Estimated by a model fitted to DFT

## ferroelectric orthorhombic hafnium(IV) oxide, hafnium-site tungsten adjacent to interstitial iron (W_Hf–Fe_i)
ML-DFT-HSE06 results
remark: shallow levels aren't counted
transition level (3-/4-) above E_v: 5.36 eV